Machine-learning estimates, not calculations

beta-Si3N4 (P63/m), Sn on Si's site next to a vacancy of Si by ML-predicted hybrid DFT (HSE06) => complex binding energy (Fermi level at the conduction band minimum, positive means attraction) -1.76 eV
cubic scandia (Ia3̄), defect pair of a Br atom occupying an O lattice site and a F atom occupying an O lattice site by surrogate hybrid DFT (HSE06) (remark: shallow levels aren't counted) => E(0/-2) - E_VBM 5.4 eV
corundum aluminum oxide, vacancy-assisted diffusion of substitutional Nb on Al sites, -1 charge state by estimated DFT (r2SCAN) => migration barrier 2.8 eV
hexagonal gallium nitride, defect pair of a Mo atom occupying a Ga lattice site and a Sb atom occupying a Ga lattice site by ML-estimated hybrid DFT (HSE06) (remark: shallow levels aren't counted) => E(+2/+1) - E_VBM 2.86 eV
ordered Hf₀.₅Zr₀.₅O₂ (Pc), defect pair of a Cu atom occupying a Zr lattice site and a Zr monovacancy, chemically ordered alloy by surrogate hybrid DFT (HSE06) => complex binding energy (Fermi level in the middle of the gap, positive means attraction) -0.42 eV
4H-silicon carbide, defect pair of an I atom occupying a Si lattice site and a Sb atom occupying a C lattice site by ML-predicted hybrid DFT (HSE06) => complex binding energy (Fermi level at the conduction band minimum, positive means attraction) 1.49 eV
cubic yttria (Ia3̄), defect pair of an As atom occupying an Y lattice site and interstitial Ni by ML-hybrid DFT (HSE06) => complex binding energy (Fermi level at the conduction band minimum, positive means attraction) 1.39 eV
monoclinic gallium(III) oxide, defect pair of a F atom occupying an O lattice site and interstitial Na by ML-hybrid DFT (HSE06) => complex binding energy (neutral defects, positive means attraction) -0.34 eV
polar orthorhombic hafnia (Pca2₁), defect pair of a Hf monovacancy and interstitial Mn by estimated hybrid DFT (HSE06) (remark: shallow levels aren't counted) => E(-3/-4) - E_VBM 4.98 eV
CaF2 (Fm-3m), C on F's site next to interstitial Co by ML-hybrid DFT (HSE06) => complex binding energy (Fermi level in the middle of the gap, positive means attraction) 2.05 eV
wurtzite zinc oxide, defect pair of a Cu atom occupying a Zn lattice site and interstitial Ni by ML-estimated hybrid DFT (HSE06) => complex binding energy (neutral defects, positive means attraction) 0.97 eV
zincblende aluminum arsenide, He hopping between interstitial positions, neutral by surrogate DFT (r2SCAN) => migration barrier 0.85 eV